Learned estimates of DFT results for possibly hypothetical materials (not simulated directly)

Calculations on Si(N) in wurtzite-derived Mg2PN3 (at the chemical potential limit most favorable to the defect) with ML-r2SCAN with HSE06 band edges (remark: further charges may be stable) yield an E_form (EF at midgap) of 7.44 eV. Calculations on the GaAsP (6.25% P)–ZnSSe (87.5% Se) heterointerface on GaAs(001) with ML-HSE06 + SOC (remark: this method failed a lab check) yield a barrier height for holes going from GaAs0.9375P0.0625 to ZnS0.125Se0.875 of 0.92 eV. Calculations on I-42d CdSiAs2(110) on Fd-3m ZnAl2O4(110) with ML-r2SCAN+rVV10 with HSE06 band edges yield a barrier height for holes going from CdSiAs2 to ZnAl2O4 of 3.25 eV. With ML-r2SCAN, we obtain for Sc29Ga2Sb3N (space group I4/mcm) a compression modulus of 67 GPa. Calculations on a neutral Al vacancy in MgZrInAl (space group Pmmm) (Al-rich) with ML-r2SCAN yield a formation enthalpy of 1.94 eV. Calculations on the AgNbO3–KNbO3 heterointerface on LSAT(001) with an ML model of a dielectric-dependent hybrid + SOC (remark: this method failed a lab check) yield a barrier height for electrons going from AgNbO3 to KNbO3 of -0.05 eV. With ML-r2SCAN+rVV10 with HSE06 band edges, we obtain for a hexagonal Ti2AlN (0001)/cubic RbCaF3 (110) stack (remark: this method failed a lab check) an n-type Schottky barrier of 1.61 eV. Calculations on Va(Ta) (q = 0) in ZrTaInNi2Pd (space group P-62m) (in the tantalum-rich limit) with ML-r2SCAN yield a formation enthalpy of 2.60 eV. With ML-r2SCAN, we obtain for NaCuPtS3 (010) (space group Cmcm) a surface formation energy of 0.32 J/m2. With an ML model of a learned potential, we obtain for amorphous Mg-Y-Ta-O (cation ratio Mg:Y:Ta = 67:30:3) a dens. of 4.07 g/cm3. Calculations on GdGaSnO5 (space group P312) with ML-HSE06 yield an estimated band gap of 4.38 eV. Calculations on H(i) in Dy3CuSiSe7 (space group P6_3) with an ML model of the study of a defect (r2SCAN, against HSE06's band edges) (remark: further charges may be stable) yield an energy of formation of the defect with the Fermi energy at the gap centre, in the growth limit that favours it of 1.81 eV.